# ML estimates for known or invented materials

Calculations on Li on Zn's site in MgZn3Se4 [I-42m] with ML-r²SCAN with HSE06 band edges (remark: further charges may be stable) yield a transition level above valence band (0/-1) of 0.3 eV.
Calculations on the (11-2) facet of BaBN [C2/m] with ML-r2SCAN yield a surface energy of 0.4 J/m2.
With ML-r2SCAN, we obtain for Al4Au3MgCa2 [P-4m2] a shear modulus of 27 GPa.
Calculations on a neutral selenium monovacancy in HgSnAg4Nb4TeSe11 [P3m1] (Se-rich growth conditions) with ML-r²SCAN+rVV10 yield a formation energy of 2.0 eV.
With ML-r2SCAN, we obtain for AlFeNd [P-62m] a formation energy of -0.1 eV/atom.
Calculations on K7O3F [P-1] with ML-r2SCAN yield a shear modulus of 10 GPa.
Calculations on amorphous As34Ge8Te58 with an ML model of a learned potential yield a density of 5.3 g/cm³.
With ML-r2SCAN, we obtain for the (01-12) facet of Y6Ca13F43 [R3] (from the bulk band edges) an ionization energy of 2.8 eV.
With ML-r²SCAN+U, we obtain for Fe12Ca2SrO30 [P1] a mean electron effective mass of 6 m_e.
Calculations on Fm-3m YH2(111) on I4/mmm BaO2(001) with ML-r²SCAN+rVV10 with HSE06 band edges (remark: this method failed a lab check) yield an electron barrier of 1.6 eV.
Calculations on Th4SSb7 [Pm] with ML-r2SCAN yield a plasma frequency of 2.5 eV.
Calculations on P63/mmc Mo2GaC(0001) on I4/mmm TiAl3(112) with ML-r²SCAN+rVV10 (remark: this method failed a lab check) yield a work of separation of 4.7 J/m².
With ML-r2SCAN, we obtain for Sc2YAs3 [P-3m1] a plasma frequency of 2.3 eV.
With ML-HSE06, we obtain for an interstitial hydrogen atom in HgCuSeBr [Pmma] (remark: further charges may be stable) a transition level above valence band (+1/0) of 0.5 eV.
With ML-PBEsol with spin–orbit coupling, we obtain for PtIn3 [P63cm] a phonon-limited resistivity at 300 K of 23 μΩ cm.
Calculations on Ga30.6Al5.1Ti3.5O60.7 glass with ML-r2SCAN (remark: a learned potential made the glass) yield a formation energy of -2.4 eV/atom.
Calculations on the (111) facet of ZnLa2Te2O2 [I4/mcm] (from the bulk band edges) with ML-HSE06 yield an ionization energy of 4.6 eV.
With ML-r²SCAN+rVV10, we obtain for BiAu2Rb4Sb [Amm2] a shear modulus of 8 GPa.
With ML-r2SCAN, we obtain for Sr4Au2Zn [R-3m] a predicted band gap of 0.0 eV.
Calculations on the (010) facet of Ga4Zn9O11 [Pmm2] with ML-r²SCAN+rVV10 yield a surface energy of 0.8 J/m2.
Calculations on germanium-silicon-selenium glass (46 at.% Ge, 6 at.% Si and 48 at.% Se) with ML-HSE06 (remark: a learned potential made the glass) yield a predicted gap without tail states of 1.8 eV.
Calculations on the (012) facet of Bi3La4Li2S9 [Immm] with ML-r2SCAN yield a surface energy of 0.4 J/m2.
Calculations on IrSbTe4 [P21] with ML-r2SCAN yield a formation energy of -0.2 eV/atom.
With ML-HSE06, we obtain for Al28Mg11.3Ti2.5O58.2 glass (remark: a learned potential made the glass) a predicted gap with tail states of 4.7 eV.
With ML-r2SCAN, we obtain for the (001) surface of Y3TaTiB6 [C2/m] a work function of 3.5 eV.
Calculations on MnMg5Sb4 [P3m1] with ML-r²SCAN+rVV10 yield a bulk modulus of 47 GPa.
With ML-r²SCAN+rVV10, we obtain for Si20.5Ba13.5Ga4.6O61.4 glass (remark: a learned potential made the glass) a Young's modulus of 55 GPa.
With ML-r²SCAN with HSE06 band edges, we obtain for a zirconium antisite on the barium site in Zr2BaO5 [C2/m] (in the growth environment that most promotes this defect) (remark: further charges may be stable) a formation energy with Fermi level in mid gap of -1.9 eV.
Calculations on Cu12Ga4Al5Sc3Mg6 [F-43m] with ML-r2SCAN yield a formation energy of -0.3 eV/atom.
With ML-r²SCAN+rVV10 with HSE06 band edges, we obtain for wolframite-structured InTaO4(010) covered by TiAl(101) an electron barrier of 1.1 eV.
Calculations on a neutral arsenic monovacancy in Sn3As4 [R-3m] (As-rich growth conditions) with ML-r²SCAN+rVV10 yield a formation energy of 1.1 eV.
With ML-PBEsol, we obtain for the (001) facet of AlCu3 [Pnma] a surface energy of 1.6 J/m2.